We used a machine-learned model to estimate what the named method would give for every value below; these are not calculations or measurements. Some random noise has been added.

The binding energy (positive if they attract) (between neutral defects) that ML-estimated HSE06 hybrid DFT assigns to the Co_i-Cu_i complex in zinc-blende Si0.5Ge0.5 (an ordered alloy) is about 0.75 eV.
Within the ML-estimated HSE06 hybrid DFT approximation, the complex binding energy (positive means attraction) for neutral pair from neutral constituents for the sulfur-antimony pair (S$_{\mathrm{Si}}$–Sb$_{\mathrm{Ge}}$) in zinc blende SiGe (ordered mixed crystal) takes the value about 1.0 eV.
The ML-estimated HSE06 hybrid DFT prediction for the binding energy of the complex (energy cost of separating the pair) for neutral defects of Ga on Si's site next to W on Si's site in diamond cubic Si (Fd-3m) is about -0.2 eV.
We consider the Pd interstitial added to a vacancy decorated with two Sb on adjacent substitutional sites in silicon (Si), for which the ML-estimated HSE06 hybrid DFT incremental binding energy (separate cluster and interstitial minus the combined complex, all neutral) is about 3.3 eV.
Modelling vanadium replacing Si complexed with Au replacing Ge in zinc blende Si$_{0.5}$Ge$_{0.5}$ (modeled as an ordered alloy) with ML-estimated HSE06 hybrid DFT, one finds that the binding energy (isolated defects minus complex) for neutral defects is about 1.1 eV.
If ML-estimated HSE06 hybrid DFT is used for an Ag–Cr defect pair (AgGe–CrSi) in zinc-blende Si0.5Ge0.5 (F-43m, #216, ordered mixed crystal), the resulting association energy for neutral defects (positive if bound) is 0.5 eV.
Evaluating the neutral-interstitial binding energy for diamond-cubic Ge containing Pd at an interstitial site attached to a single Be4V defect with ML-estimated HSE06 hybrid DFT gives 2.26 eV.
The ML-estimated HSE06 hybrid DFT data give the pairing energy (energy released on pairing) for neutral pair from neutral constituents for Se on Si's site next to interstitial Cu in diamond cubic Si (Fd-3m) as 0.38 eV.
Method: ML-estimated HSE06 hybrid DFT; property: pairing energy for neutral defects (> 0 is attractive); structure: the complex formed by Sr substituting for Si and a vanadium interstitial defect in zinc-blende Si₀.₅Ge₀.₅ (F4̄3m, an ordered alloy); value: 2.08 eV.
The ML-estimated HSE06 hybrid DFT functional places the interstitial-to-cluster binding energy for an interstitial Ag atom held at the vacancy-dopant cluster Si2V in diamond-cubic Ge (Fd-3m) (remark: all defects neutral) at about 3.8 eV.
